Machine-learning estimates, not calculations

o-hafnium oxide [Pca21, No. 29], Mo_{Hf}–Sn_{Hf} pair
functional: ML-estimated HSE06
Eb (positive means attraction) for (Mo_{Hf}-Sn_{Hf})′′ formed from Mo_{Hf}× + Sn_{Hf}′′: 0.13 eV